Surrogate-model predictions

compound; method; remark; result
Y2MoO6(100) (C2/c) on top of Ga2O3(10-11) (R-3c); surrogate r²SCAN+rVV10; -; ideal work of separation (W_sep) 1.37 J m-2
P6/mmm NbB2(10-11) on P63/mmc ZrNi3(10-10); surrogate r²SCAN+rVV10; -; ideal work of separation (W_sep) 4.24 J m-2
NbIr(110) (P4/mmm) on top of ZrPtGe(100) (Pnma); surrogate r²SCAN+rVV10; -; ideal work of separation (W_sep) 4.35 J m-2
La2BiO2(101) (I4/mmm) on top of Al(111) (Fm-3m); surrogate r²SCAN+rVV10; -; ideal work of separation (W_sep) 1.24 J m-2
P6222 NbSi2(10-11) on Cmcm HfTe5(010); surrogate r²SCAN+rVV10; -; ideal work of separation (W_sep) 1.02 J m-2
AgMg(110) on InTaO4(010); surrogate r²SCAN+rVV10; this method failed a lab check: a work of adhesion's change between two substrates; separation work 1.77 J m-2
Ba(110) on LaScO3(100) (orthorhombic perovskite structure); surrogate r²SCAN+rVV10; this method failed a lab check: a work of adhesion's change between two substrates; separation work 0.84 J m-2
Pm-3m ZrRu(100) on P6222 NbSi2(10-10); surrogate r²SCAN+rVV10; -; ideal work of separation (W_sep) 5 J m-2